ML-HSE06 hybrid DFT gives BaB₅O₇F₃ (Cmc2₁) an electronic permittivity of 2.27.